Predictions of a model fitted to DFT for possibly hypothetical materials (not simulated directly).

formula	symmetry	method	result
Zr5Ga3Ca	P63/mcm	ML-r2SCAN meta-GGA	average linear thermal expansion coefficient at 300 K 10 ppm/K
HfPt5Sn2	I4/mmm	ML-r2SCAN, quasi-harmonic to first order	r2SCAN-calculated average linear thermal expansivity at T = 300 K 11 ppm/K
Gd7Pt3Ru7Si	P4/mmm	ML-r2SCAN meta-GGA	average linear thermal expansion coefficient at 300 K 9 ppm/K
LiY10B6	C2/m	ML-r2SCAN meta-GGA	average linear thermal expansion coefficient at 300 K 10 ppm/K
Ge3Mg6Sr2	P-62m	ML-r2SCAN, quasi-harmonic to first order	r2SCAN-calculated average linear thermal expansivity at T = 300 K 18 ppm/K
CdTa2O6 (cadmium metatantalate)	R3	ML-r2SCAN meta-GGA	average linear thermal expansion coefficient at 300 K 6 ppm/K
C5Hf4Nb	I4/m	ML-r2SCAN, quasi-harmonic to first order	r2SCAN-calculated average linear thermal expansivity at T = 300 K 6 ppm/K
MoO4Pb2Se12Y6	P-1	ML-r2SCAN meta-GGA	average linear thermal expansion coefficient at 300 K 14 ppm/K
MgSiAs2 (magnesium silicon arsenide)	I-42d	ML-r2SCAN meta-GGA	average linear thermal expansion coefficient at 300 K 5 ppm/K
Rh2V	Cmcm	ML-r2SCAN, quasi-harmonic to first order	r2SCAN-calculated average linear thermal expansivity at T = 300 K 9 ppm/K
BaNb3VO6	P4mm	ML-r2SCAN, quasi-harmonic to first order	r2SCAN-calculated average linear thermal expansivity at T = 300 K 7 ppm/K
CuN3 (copper(I) azide)	I-43m	ML-r2SCAN, quasi-harmonic to first order	r2SCAN-calculated average linear thermal expansivity at T = 300 K 25 ppm/K
ZrCoGa	P-62m	ML-r2SCAN, quasi-harmonic to first order	r2SCAN-calculated average linear thermal expansivity at T = 300 K 10 ppm/K
CuGaS3Zn	C2221	ML-r2SCAN meta-GGA	average linear thermal expansion coefficient at 300 K 9 ppm/K
MgPtSn2	I4/mmm	ML-r2SCAN meta-GGA	average linear thermal expansion coefficient at 300 K 18 ppm/K
AlCNSi	Pna21	ML-r2SCAN meta-GGA	average linear thermal expansion coefficient at 300 K 3 ppm/K
BeSe4Zn3	I-42m	ML-r2SCAN meta-GGA	average linear thermal expansion coefficient at 300 K 8 ppm/K
Zr2Ge3Si	C2221	ML-r2SCAN meta-GGA	average linear thermal expansion coefficient at 300 K 11 ppm/K
Ni8Ge	I4/mmm	ML-r2SCAN, quasi-harmonic to first order	r2SCAN-calculated average linear thermal expansivity at T = 300 K 12 ppm/K
Al2BaMgO5	Pnma	ML-r2SCAN, quasi-harmonic to first order	r2SCAN-calculated average linear thermal expansivity at T = 300 K 9 ppm/K
EuIrSn2	Cmcm	ML-r2SCAN, quasi-harmonic to first order	r2SCAN-calculated average linear thermal expansivity at T = 300 K 12 ppm/K
Ga4In3N9SnZn	P1	ML-r2SCAN, quasi-harmonic to first order	r2SCAN-calculated average linear thermal expansivity at T = 300 K 4 ppm/K
AsRhV	Pnma	ML-r2SCAN, quasi-harmonic to first order	r2SCAN-calculated average linear thermal expansivity at T = 300 K 10 ppm/K
Lu3CuO6	P-1	ML-r2SCAN, quasi-harmonic to first order	r2SCAN-calculated average linear thermal expansivity at T = 300 K 8 ppm/K